Properties predicted by machine learning for materials that may not exist:

## AuNi$_{9}$Ta$_{2}$ (P4/mmm), (001) surface
ML-r2SCAN results
surface energy: 2.0 J/m2

## AsBiO$_{6}$Pd (P-31c), 300 K
ML-r2SCAN results
isotopically pure lattice thermal conductivity: 8 W/(m K)

## Cd$_{3}$HgNb$_{4}$O$_{14}$ (Pmna), (101) surface
ML-r2SCAN results
surface energy: 1.1 J/m2

## In$_{0.25}$Al$_{0.75}$As$_{0.875}$P$_{0.125}$/Al$_{0.4375}$In$_{0.5625}$As heterojunction, coherently strained to (110)-oriented Ge
ML-HSE06 + spin-orbit coupling results
remark: this method failed a lab check
hole barrier from the first layer into the second: -0.3 eV

## Ni2N3O3F7 (P1)
ML-r2SCAN+rVV10 results
mean electron mass: 12 m_e

## a-Al–Si–B–O–N (23 at.% Al, 8.6 at.% Si, 7.4 at.% B, 58 at.% O and 3.1 at.% N)
ML-r2SCAN with HSE06's shift results
remark: a learned potential made the glass; this method failed a lab check
estimated Tauc gap: 6.1 eV

## MgCdTe2 (P-3m1)
ML-r2SCAN+rVV10 results
hole mass: 0.6 m_e

## Pt2SnS6 (C2/m), Cl on S's site
ML-HSE06 results
remark: further charges may be stable
transition level above valence band (+1/0): 1.3 eV

## Br$_{2}$C$_{2}$Ca$_{2}$CdO$_{6}$ (Cmcm)
ML-r2SCAN results
static permittivity: 8

## Cu6Hg3As4S12 (R3), As on Cu's site, in the growth that favours it most
ML-r2SCAN with HSE06 band edges results
remark: further charges may be stable
formation energy with Fermi level in mid gap: 1.8 eV

## Ba$_{3}$O$_{18}$P$_{4}$V$_{2}$ (P-1), (001) surface, from the bulk band edges
ML-HSE06 results
ionization energy: 8.0 eV

## MgS$_{5}$Zn$_{4}$ (I-4m2), (100) surface, from the bulk band edges
ML-HSE06 results
ionization energy: 6.8 eV

## Ti$_{2}$Ga$_{3}$/Si(110) interface, with F segregation
ML-r2SCAN with HSE06 band edges results
remark: this method failed a lab check
electron barrier: 0.3 eV

## Pmc21 AlGaN2(100) [wurtzite (11-20)] on P-421m BaTe3(101)
ML-r2SCAN+rVV10 with HSE06 band edges results
valence offset (film less substrate): -1.3 eV

## amorphous Sn74Se15B11 oxide
ML-r2SCAN with HSE06's shift results
remark: a learned potential made the glass; this method failed a lab check
estimated Tauc gap: 2.7 eV

## AgTaO$_{3}$/CaSn$_{0.75}$Hf$_{0.25}$O$_{3}$ heterojunction, coherently strained to (001)-oriented BaZr$_{0.25}$Ti$_{0.75}$O$_{3}$
an ML model of a dielectric-dependent hybrid + spin-orbit coupling results
remark: this method failed a lab check
hole barrier from the first layer into the second: 1.2 eV

## CuAlS2 (I-42d), temperature: 300
ML-r2SCAN results
mean lattice thermal conductivity with one isotope of each element at 300 K by the Boltzmann equation in r2SCAN: 7 W/(m K)

## holmium iron arsenide (Ho$_6$FeAs$_2$) (P-62m)
ML-r2SCAN+rVV10 results
plasma frequency: 1.8 eV

## fluorite-type NiSi$_{2}$(111)/hexagonal MoTe$_{2}$(0001) interface
ML-r2SCAN+rVV10 with HSE06 band edges results
remark: this method failed a lab check
electron barrier: 0.4 eV

## EuSi$_{2}$/N-terminated diamond(111) interface
ML-r2SCAN results
interface energy: 3.7 J/m²

## N$_{2}$SeZr$_{2}$ (P6$_{3}$/mmc), (0001) surface
ML-r2SCAN results
ionization energy: 6.4 eV

## a-SiAsTeSe (atomic ratio Si:As:Te:Se = 15:15:22:48)
ML-r2SCAN+D3 results
remark: a learned potential made the glass
estimated gap without tail states: 1.6 eV

## N$_{3}$Nd$_{2}$Zr$_{3}$ (P4/mmm), (100) surface
ML-r2SCAN results
work function: 2.8 eV

## In$_{0.1875}$Ga$_{0.8125}$As$_{0.5625}$P$_{0.4375}$/Ga$_{0.1875}$In$_{0.8125}$P heterojunction, coherently strained to (110)-oriented GaAs
ML-HSE06 + spin-orbit coupling results
remark: this method failed a lab check
electron barrier from the first layer into the second: -0.1 eV

## C40 TaGe$_{2}$(0001)/cubic CaF$_{2}$(111) interface
ML-r2SCAN+rVV10 with HSE06 band edges results
remark: this method failed a lab check
electron barrier: 3.0 eV

## ZrNi$_{3}$/6H-SiC(0001) interface
ML-r2SCAN with HSE06 band edges results
remark: this method failed a lab check
electron barrier: 1.2 eV

## monoclinic Nb$_{2}$O$_{5}$(100) deposited on orthorhombic AlTaO$_{4}$(010)
ML-r2SCAN+rVV10 with HSE06 band edges results
valence offset (film less substrate): -0.2 eV

## ScPd$_{3}$/InGaAs$_{2}$(001) interface
ML-r2SCAN with HSE06 band edges results
remark: this method failed a lab check
electron barrier: -0.1 eV

## Ba$_{3}$F$_{8}$Mn (I4/mmm)
ML-HSE06 results
electronic permittivity: 2.2

## AuBiPb$_{2}$S$_{4}$ (Cm), 300 K
ML-r2SCAN results
isotopically pure lattice thermal conductivity: 0.7 W/(m K)

## CoGe$_{2}$Hf$_{2}$ (Cmmm), (311) surface
ML-RPBE results
adsorption energy of OH by RPBE: -1.6 eV

## CHf$_{2}$N$_{4}$ (P-1)
ML-r2SCAN+rVV10 results
estimated band gap: 2.3 eV